Surrogate-model predictions

When Pt(001) on Ta-ended Ta2AlC(0001) (211 MAX structure) is calculated with estimated r2SCAN+rVV10 (remark: this method has passed no lab check, and failed one on pairs that react), the interfacial work of separation is 6.72 J/m².
We ran estimated r2SCAN+rVV10 on ZrW₂ (100) [Fd3̄m] deposited on LaTaO₄ (100) [P2₁/c] (remark: this method failed a lab check: work of separation) and found that its interfacial work of separation is 1.59 J/m².
When a film of Ni (001) on LaScO₃ (010) is calculated with estimated r2SCAN+rVV10 (remark: this method failed a lab check: a work of adhesion's change between two substrates), the interfacial work of separation is 1.69 J/m².
When I4/mmm Ba2ZnN2(101) on P63mc CuI(10-10) is calculated with estimated r2SCAN+rVV10, the interfacial work of separation is 0.42 J/m².